Surrogate-model predictions

crystal & case & method & binding energy of the complex for Sr_Hf²⁻ + vanadiumᵢ⁰ → (Sr_Hf-vanadiumᵢ)²⁻ (energy released on pairing) [eV] \\
\hline
monoclinic hafnium oxide & complex of vanadium at an interstitial site and a strontium-for-hafnium substitution & ML-predicted DFT-HSE06 & 0.4 \\